Surrogate-model predictions

{"compound": "GaSb (111)A (F-43m) with a Bi2GeTe4 (0001) (R-3m) overlayer", "method": "estimated r2SCAN+rVV10", "work of separation [J/m²]": 0.44}
{"compound": "Pm-3m AuZn(100) on Fm-3m ScSb(100)", "method": "estimated r2SCAN+rVV10", "work of separation [J/m²]": 1.46}
{"compound": "FeRh (100) (Pm-3m) with a Cr5B3 (112) (I4/mcm) overlayer", "method": "estimated r2SCAN+rVV10", "work of separation [J/m²]": 5.37}
{"compound": "film of NiAl (110) on scheelite-type SrMoO4 (112)", "method": "estimated r2SCAN+rVV10", "remark": "this method failed a lab check: a work of adhesion's change between two substrates", "work of separation [J/m²]": 0.76}
{"compound": "Ca (111) (Fm-3m) with a TiC (100) (Fm-3m) overlayer", "method": "estimated r2SCAN+rVV10", "work of separation [J/m²]": 1.78}
{"compound": "MoS2 (0001) (R3m) with a Ru (10-10) (P6_3/mmc) overlayer", "method": "estimated r2SCAN+rVV10", "remark": "this method failed a lab check: work of separation", "work of separation [J/m²]": 1.73}
{"compound": "RbLaS2 (10-14) (R-3m) with a HfS2 (0001) (P-3m1) overlayer", "method": "estimated r2SCAN+rVV10", "work of separation [J/m²]": 0.37}
{"compound": "As2Te3 (001) (C2/m) with a Ni2Si (100) (Pnma) overlayer", "method": "estimated r2SCAN+rVV10", "remark": "this method failed a lab check: work of separation", "work of separation [J/m²]": 1.87}
{"compound": "IrGe (001) (Pnma) with an Ir (100) (Fm-3m) overlayer", "method": "estimated r2SCAN+rVV10", "work of separation [J/m²]": 4.12}
{"compound": "Ir (100) (Fm-3m) with a Ta2AlC (0001) (P6_3/mmc) overlayer", "method": "estimated r2SCAN+rVV10", "work of separation [J/m²]": 7.35}
{"compound": "PbF2 (111) (Fm-3m) with a NbPd3 (112) (I4/mmm) overlayer", "method": "estimated r2SCAN+rVV10", "remark": "this method failed a lab check: work of separation", "work of separation [J/m²]": 1.19}
{"compound": "Pnma YScO3(100) on P-43m Cu3VSe4(110)", "method": "estimated r2SCAN+rVV10", "work of separation [J/m²]": 1.02}
{"compound": "film of Os (0001) on α-MoB-type WB (110)", "method": "estimated r2SCAN+rVV10", "remark": "this method has passed no lab check, and failed one on pairs that react", "work of separation [J/m²]": 4.68}
{"compound": "TiC (100) (Fm-3m) with a Sr2Nb5O9 (001) (P4/mmm) overlayer", "method": "estimated r2SCAN+rVV10", "work of separation [J/m²]": 2.71}
{"compound": "CaSnO3 (010) (Pnma) with a PrSF (001) (P4/nmm) overlayer", "method": "estimated r2SCAN+rVV10", "work of separation [J/m²]": 1.43}
{"compound": "K2Pt (110) (Fm-3m) with a Mg (0001) (P6_3/mmc) overlayer", "method": "estimated r2SCAN+rVV10", "remark": "this method failed a lab check: work of separation", "work of separation [J/m²]": 1.12}
{"compound": "TaN (10-11) (P-62m) with a SrRuO3 (100) (Pnma) overlayer", "method": "estimated r2SCAN+rVV10", "work of separation [J/m²]": 3.03}
{"compound": "Pt5Se4 (001) (P2_1/c) with a LaZn5 (0001) (P6/mmm) overlayer", "method": "estimated r2SCAN+rVV10", "work of separation [J/m²]": 1.94}
{"compound": "RbAlF4 (100) (P4/mbm) with a ScGe (001) (Cmcm) overlayer", "method": "estimated r2SCAN+rVV10", "remark": "this method failed a lab check: work of separation", "work of separation [J/m²]": 0.78}
{"compound": "BN (110) (F-43m) with a RbLaO2 (10-14) (R-3m) overlayer", "method": "estimated r2SCAN+rVV10", "work of separation [J/m²]": 0.73}
{"compound": "NiSb (0001) (P6_3/mmc) with a Ti6O (0001) (P-31c) overlayer", "method": "estimated r2SCAN+rVV10", "work of separation [J/m²]": 4.34}
{"compound": "Ti5Si3 (0001) (P6_3/mcm) with a FeNi (001) (P4/mmm) overlayer", "method": "estimated r2SCAN+rVV10", "work of separation [J/m²]": 3.92}
{"compound": "P-3m1 Sb2Te(0001) on P-3m1 Pd3P2S8(0001)", "method": "estimated r2SCAN+rVV10", "remark": "this method failed a lab check: work of separation", "work of separation [J/m²]": 0.15}
{"compound": "K2PdCl6 (100) (Fm-3m) with a NbO (100) (Pm-3m) overlayer", "method": "estimated r2SCAN+rVV10", "remark": "this method failed a lab check: work of separation", "work of separation [J/m²]": 2.02}
{"compound": "ZrPtGe (001) (Pnma) with a TaN (10-10) (P-6m2) overlayer", "method": "estimated r2SCAN+rVV10", "work of separation [J/m²]": 1.75}
{"compound": "PdTe2 (0001) (P-3m1) with a LaGa2 (10-11) (P6/mmm) overlayer", "method": "estimated r2SCAN+rVV10", "work of separation [J/m²]": 1.41}
{"compound": "film of Be (0001) on molybdenum disilicide-type WSi2 (110)", "method": "estimated r2SCAN+rVV10", "remark": "this method has passed no lab check, and failed one on pairs that react", "work of separation [J/m²]": 2.89}
{"compound": "CuGaTe2 (110) (I-42d) with a BN (110) (F-43m) overlayer", "method": "estimated r2SCAN+rVV10", "work of separation [J/m²]": 0.28}
{"compound": "CaSnO3 (100) (Pnma) with a ScF3 (110) (Pm-3m) overlayer", "method": "estimated r2SCAN+rVV10", "work of separation [J/m²]": 2.46}
{"compound": "Nb4N5 (001) (I4/m) with a Ru (10-11) (P6_3/mmc) overlayer", "method": "estimated r2SCAN+rVV10", "work of separation [J/m²]": 3.11}
{"compound": "CaTe (100) (Fm-3m) with a Ca4Sb2O (001) (I4/mmm) overlayer", "method": "estimated r2SCAN+rVV10", "work of separation [J/m²]": 0.92}
{"compound": "InNbO4 (110) (P2/c) with a Cr (110) (Im-3m) overlayer", "method": "estimated r2SCAN+rVV10", "remark": "this method failed a lab check: work of separation", "work of separation [J/m²]": 2.52}